# Learned estimates of DFT results

Q: What does ML-r2SCAN+rVV10 with HSE06 band edges give for a tetragonal BaTiO3(110)/orthorhombic LaInO3(110) heterostructure?
A: The ΔE_v (film relative to the substrate) is -0.1 eV.

Q: What does ML-r2SCAN+rVV10 with HSE06 band edges give for Fm-3m Ar(100) on Cmce P(010)?
A: The ΔE_v (film relative to the substrate) is -6.4 eV.

Q: What does ML-r2SCAN+rVV10 with HSE06 band edges give for an orthorhombic YScO3(100)/rhombohedral Sb2Te3(0001) heterostructure?
A: The ΔE_v (film relative to the substrate) is -2.3 eV.

Task: estimate the ML-r2SCAN+rVV10 with HSE06 band edges result for a cubic HoNiSb(110)/SiO2(110) (I-42d) heterostructure (remark: 4f levels left out).
Answer: ΔE_v (film relative to the substrate) 5.0 eV

Q: What does ML-r2SCAN+rVV10 with HSE06 band edges give for I-4m2 KGa3(112) on C2/c CaAl4O7(100)?
A: The ΔE_v (film relative to the substrate) is 4.4 eV.

Task: estimate the ML-r2SCAN+rVV10 with HSE06 band edges result for an orthorhombic TlF3(101)/orthorhombic SrCaSn(101) heterostructure.
Answer: ΔE_v (film relative to the substrate) -3.8 eV

Task: estimate the ML-r2SCAN+rVV10 with HSE06 band edges result for Pnma LaInO3(100) on F-43m BP(110).
Answer: ΔE_v (film relative to the substrate) -2.8 eV

Task: estimate the ML-r2SCAN+rVV10 with HSE06 band edges result for a cubic NiO(100)/tetragonal AlInP2(001) [zincblende (100)] heterostructure.
Answer: ΔE_v (film relative to the substrate) -1.1 eV

Task: estimate the ML-r2SCAN+rVV10 with HSE06 band edges result for a cubic KCl(110)/hexagonal MoS2(0001) heterostructure.
Answer: ΔE_v (film relative to the substrate) -1.6 eV

Q: What does ML-r2SCAN+rVV10 with HSE06 band edges give for a cubic Cu3TaS4(110)/orthorhombic SrH2(001) heterostructure?
A: The ΔE_v (film relative to the substrate) is 0.5 eV.

Task: estimate the ML-r2SCAN+rVV10 with HSE06 band edges result for a cubic ZnS(100)/monoclinic Sr2B2O5(001) heterostructure.
Answer: ΔE_v (film relative to the substrate) 1.9 eV

Task: estimate the ML-r2SCAN+rVV10 with HSE06 band edges result for a cubic InP(100)/trigonal Mg3Nb6O11(01-12) heterostructure.
Answer: ΔE_v (film relative to the substrate) -0.4 eV

Task: estimate the ML-r2SCAN+rVV10 with HSE06 band edges result for a cubic LiBr(100)/monoclinic InNbO4(010) heterostructure.
Answer: ΔE_v (film relative to the substrate) 1.0 eV

Q: What does ML-r2SCAN+rVV10 with HSE06 band edges give for a cubic MgTe2(100)/cubic Ge(100) heterostructure?
A: The ΔE_v (film relative to the substrate) is -0.8 eV.

Task: estimate the ML-r2SCAN+rVV10 with HSE06 band edges result for Pnna BiNbO4(010) on P-4m2 AlInAs2(100) [zincblende (110)].
Answer: ΔE_v (film relative to the substrate) -2.4 eV

Q: What does ML-r2SCAN+rVV10 with HSE06 band edges give for a tetragonal CdZnTe2(100) [zincblende (110)]/orthorhombic CaSnO3(100) heterostructure?
A: The ΔE_v (film relative to the substrate) is 2.9 eV.

Task: estimate the ML-r2SCAN+rVV10 with HSE06 band edges result for an orthorhombic Ca3Ti2O7(100)/cubic C(100) heterostructure.
Answer: ΔE_v (film relative to the substrate) -2.4 eV

Q: What does ML-r2SCAN+rVV10 with HSE06 band edges give for Fm-3m Li2S(110) on P-4m2 HgCdTe2(100) [zincblende (110)]?
A: The ΔE_v (film relative to the substrate) is -1.5 eV.

Task: estimate the ML-r2SCAN+rVV10 with HSE06 band edges result for F-43m SiGe(110) on P63/mmc MgMoN2(10-10).
Answer: ΔE_v (film relative to the substrate) -0.4 eV

Q: What does ML-r2SCAN+rVV10 with HSE06 band edges give for a tetragonal Sr4P2O(110)/tetragonal HfO2(101) heterostructure?
A: The ΔE_v (film relative to the substrate) is 4.5 eV.

Q: What does ML-r2SCAN+rVV10 with HSE06 band edges give for an orthorhombic ZrO2(110)/trigonal CaI2(0001) heterostructure?
A: The ΔE_v (film relative to the substrate) is 0.1 eV.

Task: estimate the ML-r2SCAN+rVV10 with HSE06 band edges result for an orthorhombic BaTiO3(010)/cubic InAs(110) heterostructure.
Answer: ΔE_v (film relative to the substrate) -3.0 eV

Task: estimate the ML-r2SCAN+rVV10 with HSE06 band edges result for an orthorhombic YCuS2(001)/cubic CuI(100) heterostructure.
Answer: ΔE_v (film relative to the substrate) -1.2 eV

Q: What does ML-r2SCAN+rVV10 with HSE06 band edges give for a cubic TaRuSb(110)/tetragonal BaTiO3(210) heterostructure?
A: The ΔE_v (film relative to the substrate) is 2.9 eV.

Task: estimate the ML-r2SCAN+rVV10 with HSE06 band edges result for Fm-3m PbF2(110) on I4/mmm Ca4Sb2O(001).
Answer: ΔE_v (film relative to the substrate) -4.0 eV

Task: estimate the ML-r2SCAN+rVV10 with HSE06 band edges result for a cubic Mg2Si(111)/cubic BeSe(110) heterostructure.
Answer: ΔE_v (film relative to the substrate) 2.3 eV

Task: estimate the ML-r2SCAN+rVV10 with HSE06 band edges result for an orthorhombic SrCaSn(101)/trigonal SrZn2P2(10-11) heterostructure.
Answer: ΔE_v (film relative to the substrate) 0.5 eV

Q: What does ML-r2SCAN+rVV10 with HSE06 band edges give for a cubic La2Hf2O7(110)/hexagonal WS2(0001) heterostructure?
A: The ΔE_v (film relative to the substrate) is -1.1 eV.

Task: estimate the ML-r2SCAN+rVV10 with HSE06 band edges result for a triclinic Ca2V2O7(001)/cubic BP(111)A heterostructure, coincidence cell 2.
Answer: ΔE_v (film relative to the substrate) -3.3 eV

Task: estimate the ML-r2SCAN+rVV10 with HSE06 band edges result for a cubic GaAs(110)/hexagonal SrAgP(10-12) heterostructure.
Answer: ΔE_v (film relative to the substrate) -0.6 eV

Task: estimate the ML-r2SCAN+rVV10 with HSE06 band edges result for a cubic CaF2(110)/rhombohedral Ba3As2O8(01-12) heterostructure.
Answer: ΔE_v (film relative to the substrate) -2.2 eV

Task: estimate the ML-r2SCAN+rVV10 with HSE06 band edges result for an orthorhombic ThS2(001)/orthorhombic Cu2MgSiSe4(010) heterostructure.
Answer: ΔE_v (film relative to the substrate) 0.0 eV